# Values estimated by a neural network for known or invented materials

When ScAl<sub>3</sub> (100) (Pm-3m) on an InP (110) (F-43m) substrate is calculated with ML-r2SCAN+rVV10 (remark: this method failed a lab check), the work of separation is 1.4 J/m2.

We ran ML-r2SCAN on orthorhombic CaAlGa<sub>2</sub> (space group Cmcm) and found that its Drude plasma frequency is 4.7 eV.

When monoclinic Tl<sub>3</sub>WF<sub>6</sub>(100) surface (space group C2/m) (from the bulk band edges) is calculated with ML-r2SCAN+U, the IP is 4.1 eV.

When monoclinic Sn<sub>3</sub>MoN<sub>2</sub> (space group P2<sub>1</sub>/m) is calculated with ML-r2SCAN, the B<sub>0</sub> is 57 GPa.

We ran ML-r2SCAN on a PdSn<sub>4</sub> contact to GaN (10-10) and found that its interfacial energy per unit area (γ<sub>int</sub>) is 1.3 J/m2.

We ran ML-r2SCAN+rVV10 with HSE06 band edges on a H interstitial in monoclinic Al<sub>8</sub>Sb<sub>6</sub>AsP (space group P2<sub>1</sub>) (growth conditions most conducive to defect formation) (remark: further charges may be stable) and found that its defect formation energy at mid-gap is 1.5 eV.

We ran ML-r2SCAN on rhombohedral LaAlO<sub>3</sub> (space group R-3c) and found that its static dielectric constant κ is 26.

We ran ML-r2SCAN on the Cl impurity in Ag at T = 600 K and found that its ΔG<sub>seg</sub> (bulk → GB) is -0.5 eV.

We ran ML-HSE06 on the (001) surface of Rb2SiSe4 (space group C2/m) (from the bulk band edges) and found that its IP is 5.0 eV.

When crystalline Os on amorphous HfSiO4 is calculated with ML-r2SCAN (remark: a learned potential made the glass; this method failed a lab check), the effective metal work function is 5.0 eV.

We ran ML-r2SCAN+rVV10 on amorphous Fe59Y34Sr7 oxide (remark: a learned potential made the glass) and found that its formation energy is -2.8 eV atom⁻¹.

When the In<sub>0.3125</sub>Al<sub>0.6875</sub>As<sub>0.1875</sub>P<sub>0.8125</sub>/Al<sub>0.5</sub>Ga<sub>0.5</sub>As interface, pseudomorphic on Ge<sub>0.9</sub>Sn<sub>0.1</sub>(001) is calculated with ML-HSE06 with spin–orbit coupling (remark: this method failed a lab check), the conduction band step from the first layer to the second layer is 0.3 eV.

When the (101) surface of GeTe (space group Pnma) is calculated with ML-r2SCAN+D4, the surface energy is 0.2 J/m2.

When the (0001) surface of MgBe8P6 (space group R-3m) is calculated with ML-RPBE, the E<sub>ads</sub>(O) from RPBE is 0.3 eV.

When orthorhombic RaLu<sub>4</sub>O<sub>7</sub> (space group Cmcm) is calculated with ML-r2SCAN+U (remark: without LO-TO splitting), the maximum zone-center phonon frequency (no LO-TO splitting) is 684 cm^-1.

When an Au<sub>3</sub>Ti/a-Al<sub>2</sub>O<sub>3</sub> stack is calculated with ML-r2SCAN (remark: a learned potential made the glass; this method failed a lab check), the effective metal work function is 4.3 eV.

When BaMgCdSe3 (space group Cmcm) is calculated with ML-r2SCAN+rVV10, the rigidity modulus is 21 GPa.

When Sr3Si6O6(TiN2)3N4 (space group P3) is calculated with ML-PBE0, the static dielectric constant κ is 19.

When trigonal Li<sub>3</sub>Ir<sub>2</sub>Al<sub>4</sub>(11-20) surface (space group P-3m1) is calculated with ML-RPBE, the E<sub>ads</sub>(N) from RPBE is -0.4 eV.

We ran ML-r2SCAN on monoclinic Y<sub>6</sub>InCoRh<sub>8</sub> (space group P2/m) and found that its Drude plasma frequency is 2.9 eV.

When the In<sub>0.5</sub>Al<sub>0.5</sub>As<sub>0.9375</sub>P<sub>0.0625</sub>/InAs<sub>0.0625</sub>P<sub>0.9375</sub> interface, pseudomorphic on In<sub>0.82</sub>Al<sub>0.18</sub>As(001) is calculated with ML-HSE06 with spin–orbit coupling (remark: this method failed a lab check), the valence band step from the second layer to the first layer is 0.1 eV.

We ran ML-r2SCAN on Ca and Cu on each other's sites in CaCuN2O7 (space group P21/c) (charge: 0) and found that its defect formation energy E<sub>form</sub> of a closely spaced antisite pair is 2.2 eV.

When a Se dopant on an As site in triclinic Ba(AsF<sub>6</sub>)<sub>2</sub> (space group P1) is calculated with ML-HSE06 (remark: further charges may be stable), the charge-state transition level (0/+) referenced to the VBM is 4.1 eV.

We ran ML-r2SCAN+rVV10 on the PtTe/single-layer PdSe<sub>2</sub> contact and found that its unrelaxed W<sub>sep</sub> is 0.3 J/m2.